Estimates for ideal, clean interfaces

Task: estimate the ML-predicted r2SCAN+rVV10 result for a Ru(101̄0) (P6₃/mmc)/Rh₂P(111) (Fm3̄m) stack.
Answer: interfacial work of separation 3.7 J/m2

Q: What does ML-predicted r2SCAN+rVV10 give for a GaPO₄(101̄2) (P3₁21)/Bi₂Al₄O₉(100) (Pbam) stack?
A: The interfacial work of separation is 0.57 J/m2.